Estimated by a model fitted to DFT

When Nb on Zr's site next to interstitial N in monoclinic ZrO2 in P21/c is calculated with estimated hybrid DFT (HSE06), the binding energy for Nb_Zr^+1 + N_i^-1 → (Nb_Zr–N_i)^0 (positive = bound) is 0.56 eV.
We ran ML-estimated hybrid DFT (HSE06) on the complex formed by a substitutional Ba impurity at the Si site and a substitutional Ga impurity at the Si site in quartz (silicon dioxide) in P3221, trigonal and found that its binding energy for Ba_Si^0 + Ga_Si^-1 → (Ba_Si–Ga_Si)^-1 (positive = bound) is 1.11 eV.
We ran estimated hybrid DFT (HSE06) on the complex formed by a substitutional P impurity at the Si site and a substitutional Ti impurity at the C site in 3C-silicon carbide in F-43m, cubic and found that its binding energy for P_Si^+1 + Ti_C^0 → (P_Si–Ti_C)^+1 (positive = bound) is 0.79 eV.
We ran ML-estimated hybrid DFT (HSE06) on the complex formed by substitutional Au and interstitial Co in silicon and found that its binding energy for Au_Si^-1 + Co_i^+1 → (Au_Si–Co_i)^0 (positive = bound) is 1.04 eV.
We ran surrogate hybrid DFT (HSE06) on the complex formed by a substitutional N impurity at the O site and interstitial K in monoclinic hafnium dioxide and found that its binding energy for N_O^+5 + K_i^+1 → (N_O–K_i)^+6 (positive = bound) is -0.53 eV.
When the complex formed by a substitutional In impurity at the Al site and a N interstitial in aluminum nitride is calculated with estimated hybrid DFT (HSE06), the binding energy for In_Al^0 + N_i^+1 → (In_Al–N_i)^+1 (positive = bound) is -0.2 eV.